{"compound": "tetragonal Sc₆Ta₅Nb₄Ir₄Pd₂", "space_group": "P4mm", "method": "ML-r2SCAN, quasi-harmonic to first order", "mean linear thermal expansion coefficient at room temperature from r2SCAN [×10⁻⁶ K⁻¹]": 7}